Surrogate-model predictions

Calculations on potassium hexachloroplatinate (100) (Fm-3m) on a mercuric iodide (001) (P4_2/nmc) substrate with surrogate r²SCAN+rVV10 yield a work of separation W_sep of 0.1 J m⁻².
Calculations on tantalum pentoxide (100) (C2/c) on a molybdenum disulfide (0001) (R3m) substrate with surrogate r²SCAN+rVV10 yield a work of separation W_sep of 0.4 J m⁻².
Calculations on Cu3Au(111) (Pm-3m) on a sodium iodide (110) (Fm-3m) substrate with surrogate r²SCAN+rVV10 (remark: this method failed a lab check: work of separation) yield a work of separation W_sep of 0.6 J m⁻².
With surrogate r²SCAN+rVV10, we obtain for Pm-3m FeNi3(111) on Pm-3m ZrRh3(111) a work of separation W_sep of 4.3 J m⁻².
Calculations on the rhodium(001)/orthorhombic perovskite-structured strontium hafnate (001) interface with surrogate r²SCAN+rVV10 (remark: this method failed a lab check: a work of adhesion's change between two substrates) yield a work of separation W_sep of 1.7 J m⁻².
Calculations on vanadium aluminum carbide (0001) (P6_3/mmc) on a disilicon dinitride oxide (110) (Cmc2_1) substrate with surrogate r²SCAN+rVV10 (remark: this method failed a lab check: work of separation) yield a work of separation W_sep of 2.9 J m⁻².
With surrogate r²SCAN+rVV10, we obtain for Co2AlSi2(0001) (P-3m1) on a boron phosphide (111)B (F-43m) substrate (remark: this method failed a lab check: work of separation) a work of separation W_sep of 2.7 J m⁻².
Calculations on F-43m HoAuSn(110) on P213 RuGe(110) with surrogate r²SCAN+rVV10 yield a work of separation W_sep of 2.9 J m⁻².